Machine-learning estimates, not calculations

Task: estimate the ML-estimated r2SCAN+rVV10 result for the Be(0001)–NbB(010) interface (remark: this method has passed no lab check, and failed one on pairs that react).
Answer: work of interfacial separation per unit area 4 J/m^2

Q: What does ML-estimated r2SCAN+rVV10 give for the F-43m YNiSb(110)/I-42d ZnSnSb2(110) interface?
A: The interface separation energy is 1.8 J/m^2.

Task: estimate the ML-estimated r2SCAN+rVV10 result for the Pnma SrY2O4(001)/P-6m2 InSe(0001) interface.
Answer: interface separation energy 0.4 J/m^2

Q: What does ML-estimated r2SCAN+rVV10 give for the P2_1/m ZrS3(001)/P4_2/mnm MgF2(110) interface?
A: The interface separation energy is 0.2 J/m^2.

Q: What does ML-estimated r2SCAN+rVV10 give for the Pm-3m ScRh3(111)/Im-3m Fe(100) interface?
A: The interface separation energy is 4 J/m^2.

Task: estimate the ML-estimated r2SCAN+rVV10 result for Fm-3m Pd(110) on P3221 SiO2(01-11) (remark: this method failed a lab check: work of separation).
Answer: interface separation energy 1.4 J/m^2

Q: What does ML-estimated r2SCAN+rVV10 give for the Fd-3m ZrMo2(100)/Pm-3m SrTiO3(100) interface (remark: this method failed a lab check: work of separation)?
A: The interface separation energy is 3 J/m^2.

Q: What does ML-estimated r2SCAN+rVV10 give for the P-6m2 NbN(10-12)/Pm-3m BaSnO3(100) interface (remark: this method failed a lab check: work of separation)?
A: The interface separation energy is 3.4 J/m^2.

Q: What does ML-estimated r2SCAN+rVV10 give for the P4/mmm SrNb4O6(001)/Fm-3m LaTe(100) interface?
A: The interface separation energy is 1 J/m^2.

Q: What does ML-estimated r2SCAN+rVV10 give for the C2/m NbAs2(10-1)/P6/mmm YCu5(0001) interface?
A: The interface separation energy is 2.5 J/m^2.

Q: What does ML-estimated r2SCAN+rVV10 give for the F-43m InP(111)A/P6_3/mmc CaIn2P2(0001) interface?
A: The interface separation energy is 1.4 J/m^2.

Task: estimate the ML-estimated r2SCAN+rVV10 result for P4/mmm CuAu(101) on Pm-3m CoGa(110).
Answer: interface separation energy 2.7 J/m^2

Task: estimate the ML-estimated r2SCAN+rVV10 result for the I4/mmm In(001)/Fm-3m Pt(111) interface.
Answer: interface separation energy 3.2 J/m^2

Q: What does ML-estimated r2SCAN+rVV10 give for the P6_3/mmc WSe2(0001)/R-3m Bi2Te3(0001) interface?
A: The interface separation energy is 0.3 J/m^2.

Task: estimate the ML-estimated r2SCAN+rVV10 result for the P6_3/mmc WSe2(0001)/F-43m AlP(100) interface.
Answer: interface separation energy 0.4 J/m^2

Q: What does ML-estimated r2SCAN+rVV10 give for the Fm-3m Ir(100)/P2_12_12 Pd7Se4(100) interface?
A: The interface separation energy is 3.5 J/m^2.

Q: What does ML-estimated r2SCAN+rVV10 give for the Fd-3m YPt2(110)/P4/mmm PdHg(101) interface?
A: The interface separation energy is 2.4 J/m^2.

Q: What does ML-estimated r2SCAN+rVV10 give for Fm-3m Au(111) on Pm-3m Ni3Si(111)?
A: The interface separation energy is 2.8 J/m^2.

Task: estimate the ML-estimated r2SCAN+rVV10 result for the Ag(001)–NiSi2(111) interface (remark: this method has passed no lab check, and failed one on pairs that react).
Answer: work of interfacial separation per unit area 2.1 J/m^2

Task: estimate the ML-estimated r2SCAN+rVV10 result for the Ir(001)–NiGe(210) interface (remark: this method has passed no lab check, and failed one on pairs that react).
Answer: work of interfacial separation per unit area 4 J/m^2

Task: estimate the ML-estimated r2SCAN+rVV10 result for Fm-3m YSe(100) on P-3m1 Sc2C(0001).
Answer: interface separation energy 1.5 J/m^2

Q: What does ML-estimated r2SCAN+rVV10 give for the Pm-3m ScPt(110)/I4_1md TaP(001) interface?
A: The interface separation energy is 3.7 J/m^2.

Task: estimate the ML-estimated r2SCAN+rVV10 result for Im-3m W(110) on P-3m1 Pr2O2Se(0001) (remark: this method failed a lab check: work of separation).
Answer: interface separation energy 1.9 J/m^2

Q: What does ML-estimated r2SCAN+rVV10 give for the Pnma GeS(100)/P-42_1m BaSe3(100) interface?
A: The interface separation energy is 0.4 J/m^2.